Estimates, from a fitted model

# ML-estimated bulk modulus [GPa]
TaW = 250
ReGaO2F3 = 90
Nb₃Al₁.₁C₁.₆Ni₀.₂ = 190
LuHO2 = 110
Y₂(WO₄)₃ = 45
CuSb = 71
TaSbRh₂O₈ = 220
RbGaO2 = 74